Estimates for ideal, clean interfaces

Formula & Theory & Remark & Ideal work of separation (W$_{sep}$) [J/m^2] \\
\hline
rock-salt LaBi(100)/cubic LaRh$_{2}$(111) interface & ML-predicted r2SCAN+rVV10 & - & 1.6 \\
Cmcm V2B3(010) on I-4 ZnIn2Te4(100) & ML-predicted r2SCAN+rVV10 & this method failed a lab check: work of separation & 1.7 \\
Im-3m Fe(110) on Pna21 CdP2(010) & ML-predicted r2SCAN+rVV10 & this method failed a lab check: work of separation & 2.2 \\
P-6m2 MoP(10-11) on R-3m RbDyO2(0001) & ML-predicted r2SCAN+rVV10 & this method failed a lab check: work of separation & 0.4 \\